In place of calculations or measurements, all entries below give a machine-learned model's estimate of what the named method would yield. Some random noise has been added.

At the ML-estimated HSE06 level, the defect-pair binding energy (all species neutral, positive for attraction) for a single Sb atom replacing O paired with one Cu atom in an interstitial position at nearest-neighbour distance in ZnO is 2.2 eV.
ML-estimated HSE06 | substitutional Al paired with B on the Si sublattice at nearest-neighbour distance in Si (Fd-3m) | pair binding energy (neutral charge states, negative if unbound) | 0.2 eV
If ML-estimated r2SCAN is used for alpha-FeSi2 on SiGe(001) with Bi on a host lattice site at the interface (remark: an idealized interface), the resulting interface segregation energy (lowest-energy interface site minus semiconductor bulk site) is -0.79 eV.
The work of separation after relaxation obtained with ML-estimated r2SCAN+rVV10 for delafossite-type PtCoO2(01-12) coated with Rh(111), with Si at 0.42 monolayer coverage at the boundary (remark: this method has passed no lab check, and failed one on pairs that react) is 2.70 J/m2.
For reference, the ML-estimated HSE06 pair dissociation energy (energy needed to split the neutral pair into isolated neutral defects) for the nearest-neighbour pair of the P_O substitutional defect and Ag at an interstitial site in SnO is 1.4 eV.
Within ML-estimated HSE06, the trap binding energy (last interstitial only, all species neutral, positive if trapped) for one Al atom in an interstitial position held at a complex of one vacancy and two Se on adjoining lattice sites in germanium comes to 4.0 eV.
The segregation energy (best interface site versus semiconductor bulk, negative values favour pile-up) for a single Ga atom replacing Ge in the interfacial region of Y3Si5 (AlB2 type with ordered vacancies)/Ge(111) (remark: an idealized interface), according to ML-estimated r2SCAN, is 0.1 eV.
